Calculated results with some random noise added

approximate HSE06 gives a complex of strontium on the hafnium site and a H_i interstitial in HfO2 (Pca21) (remark: the host may rearrange around Sr_Hf–H_i(+1)) a transition level below conduction band (+1/-1) of 4.93 eV.

approximate HSE06 predicts that Hf on the Y site paired with N replacing an O atom in bixbyite Y2O3 has a distance of the +3/+1 level below the conduction band of 3.97 eV.

approximate HSE06 gives O occupying one N site next to the V_Si defect in orthorhombic Si2N2O (remark: O_N–v_Si can rearrange into a lower defect) a ε(0/-1) measured down from the conduction band edge of 4.65 eV.

approximate HSE06 gives Ta on Hf's site next to interstitial O in Hf0.5Zr0.5O2 in hafnia's polar orthorhombic form, with Hf and Zr in alternate (001) planes (remark: the host may rearrange around Ta_Hf–O_i(-4); some electrons of Ta_Hf–O_i(-4) may be the host's own; the host may rearrange around Ta_Hf–O_i(-7); Ta_Hf–O_i(-7) may not be converged; some electrons of Ta_Hf–O_i(-7) may be the host's own) a transition level below conduction band (-4/-7) of 0.14 eV.

approximate HSE06 predicts that substitutional Mg on the Si sublattice in α-quartz SiO2 (P3221) has a -1/-2 transition level relative to the CBM (downward) of 5.13 eV.

approximate HSE06 predicts that C substituting for O next to In on the Ga site in β-Ga2O3 has a depth of the 0/-1 level below the CBM of 0.48 eV.

approximate HSE06 predicts that As on the Ge sublattice with S at a site normally held by Ge as its nearest neighbour in germanium (remark: at or just beyond a band edge in HSE06) has a ε(+1/-1) measured down from the conduction band edge of -0.08 eV.

approximate HSE06 gives one Na atom in place of a host Sr atom adjacent to a single Na atom replacing Sr in antiferrodistortive SrTiO3 (remark: sensitive to the host's soft mode; the perfect host can distort, which the reference lacks; the host may rearrange around Na_Sr–Na_Sr(0)) a charge transition level (0/-2) below the conduction band minimum of 2.85 eV.

approximate HSE06 gives strontium on the lanthanum site in rhombohedral LaAlO3 an energy of the +1/0 transition below the conduction band bottom of 4.76 eV.

approximate HSE06 gives the Ge_Si-C_i pair in silicon a 0/-1 level below the conduction band minimum of -0.44 eV.

approximate HSE predicts that a complex of silicon-site magnesium and silicon-site vanadium in 4H-silicon carbide (P6_3mc) has a trap depth E_c − E_t (0/−1) of 2.13 eV.